# ML estimates for real and hypothetical materials

Task: estimate the ML-r²SCAN result for cubic Mn4ZrMg (space group F-43m).
Answer: Q_LSP (−ε′/ε″) at 633 nm 0.26

Task: estimate the ML-r²SCAN result for orthorhombic Ga7AlSr4Si4Ge4 (space group Imm2).
Answer: ⟨ε_2^inter⟩ (800–2500 nm) 21.8

Task: estimate the ML-r²SCAN result for CuNiIrGa (space group F-43m).
Answer: formation energy with SOC -0.23 eV per atom

Q: What does ML-r²SCAN give for an orthorhombic SnBa2O4(510) slab (space group C222)?
A: The predicted surface band gap is 2.73 eV.

Q: What does ML-r²SCAN give for RaCa6O(AsO4)4 (space group R-3m)?
A: The predicted min. direct gap is 3.57 eV.

Q: What does ML-r²SCAN give for tetragonal FeCu2BS4 (space group I-4)?
A: The hole effective mass including the polaron correction is 1.05 mₑ.

Q: What does ML-r²SCAN give for BaB4BrClO6 (space group Pc)?
A: The valence-band density-of-states effective mass is 8.4 mₑ.

Q: What does ML-r²SCAN give for orthorhombic RhNbCa2Li6O12 (space group Pmc2_1)?
A: The width of the widest forbidden frequency range between phonon bands is 14 1/cm.

Task: estimate the ML-r²SCAN result for orthorhombic CrNpZrB7 (space group Imm2).
Answer: interband contribution to ε_2 at 0.75 eV 44.0

Task: estimate the ML-r²SCAN+rVV10 and r²SCAN result for monoclinic GaInAg2S2Se2 (space group C2).
Answer: longitudinal g_max 101 mV m/N

Task: estimate the ML-r²SCAN+rVV10 result for orthorhombic CrYSb3 (space group Pbcm).
Answer: single-crystal elastic constant C66 40.4 GPa

Q: What does ML-r²SCAN+U give for PrGaO3 (space group R-3c)?
A: The hole mass parallel to the c-axis is 1.53 mₑ.

Task: estimate the ML-r²SCAN result for trigonal Pt2NbGa3Ca3O14 (space group P321).
Answer: electron effective mass along the c axis 1.80 mₑ

Task: estimate the ML-r²SCAN result for tetragonal Pd4ScCaP4 (space group P4/mmm).
Answer: net magnetic moment μ 0.000 μB/atom

Q: What does ML-r²SCAN give for monoclinic Cu15LaSi4P4 (space group C2/m)?
A: The 400–700 nm absorption cross section per volume of a sphere in water in the small-particle limit is 14.1 μm²/μm³.

Task: estimate the ML-r²SCAN result for BaSrNp2O7 (space group Cc).
Answer: spacing between the uppermost valence band and the next one of like spin 0.042 eV

Q: What does ML-r²SCAN give for hexagonal Ni10Cu3ZrLa3 (space group P6_3/mmc)?
A: The ω_p,min is 1.99 eV.

Task: estimate the ML-r²SCAN result for triclinic IrMnBaO6 (space group P-1).
Answer: largest site-resolved magnetic moment 2.50 μ_B

Task: estimate the ML-r²SCAN result for hexagonal Ga2H3P3O9 (space group P6_3/m).
Answer: electronic polarizability α_e 16.5 Å³ per formula unit

Q: What does ML-r²SCAN+rVV10 shifted to the HSE06 gap give for monoclinic B11H12N4O (space group C2/c)?
A: The threshold energy for direct absorption of 1 per micrometer is 5.31 eV.

Q: What does ML-r²SCAN+U give for monoclinic U3O7S (space group Pm)?
A: The spacing between the uppermost valence band and the next one of like spin is 0.006 eV.

Task: estimate the ML-r²SCAN result for YMgCa2 (space group P4/mmm).
Answer: Q_LSP (−ε′/ε″) at 633 nm 0.79

Q: What does ML-r²SCAN give for rhombohedral Pd4AgO8 (space group R-3m)?
A: The formation energy with SOC is -0.46 eV per atom.

Q: What does ML-r²SCAN+U shifted to the HSE06 gap give for monoclinic TaCo2LaBa2O8 (space group P2/m)?
A: The η_max of an ideal 0.5 μm thick solar cell (direct transitions only) is 1.4 %.